Hf₂₂.₅Ti₈Na₅.₈O₆₃.₈ glass was studied in ML-r²SCAN with HSE06's shift (remark: a learned potential made the glass; this method failed a lab check), where its estimated E_Tauc equals 4.41 eV.